Rough figures, taken from calculations and perturbed at random.

Within the approximate r2SCAN approximation, the (−2/−1) CTL above the VBM for a complex of Hf incorporated on the Si sublattice and Hf incorporated on the Si sublattice in β-trisilicon tetranitride takes the value 4.58 eV.
The approximate PBE0 functional places the (+2/+4) CTL above the VBM for C on O's site next to C on O's site in bixbyite In2O3 (Ia-3) (remark: a level of C_O–C_O may be missing) at about 1.95 eV.
For S incorporated on the O sublattice in monoclinic hafnium(IV) oxide (P21/c, #14), the (+2/+4) CTL above the VBM at the approximate PBE0 level of theory is 1.3 eV.
Applied to a complex of Si incorporated on the Hf sublattice and Al incorporated on the Hf sublattice in ferroelectric orthorhombic hafnium(IV) oxide, approximate PBE0 gives the (−3/−1) CTL above the VBM as 6.0 eV.
In approximate HSE06, the (−1/0) CTL above the VBM associated with interstitial F in CaF2 (Fm-3m) is 1.75 eV.
We report the approximate PBE0 (0/+1) CTL above the VBM for a complex of F incorporated on the O sublattice and C incorporated on the Si sublattice in alpha-quartz silicon(IV) oxide (P3221, #154) as 5.70 eV.
Here the (+1/+3) CTL above the VBM for the As vacancy in gallium monoarsenide (remark: v_As can rearrange into a lower defect) is given by approximate HSE06 as about -0.25 eV.
Approximate r2SCAN (0/+1) CTL above the VBM for a complex of the O vacancy and Y incorporated on the Zr sublattice in monoclinic zirconium(IV) oxide: about 3.35 eV.
The approximate HSE06 prediction for the (−2/−1) CTL above the VBM of a complex of Ta incorporated on the Zr sublattice and Mg incorporated on the Zr sublattice in monoclinic zirconium(IV) oxide (P21/c, #14) is about 4.71 eV.
Evaluating the (−2/0) CTL above the VBM for a vacancy of Se next to a vacancy of Zn in zinc-blende ZnSe (F-43m) with approximate r2SCAN gives 1.51 eV.
The (−1/0) CTL above the VBM obtained with approximate r2SCAN for Ti on Si's site in β-Si3N4 (P63/m) is about 3.5 eV.
The approximate r2SCAN prediction for the (0/+1) CTL above the VBM of Cl on O's site next to N on O's site in beta-Ga2O3 (C2/m) is 0.9 eV.
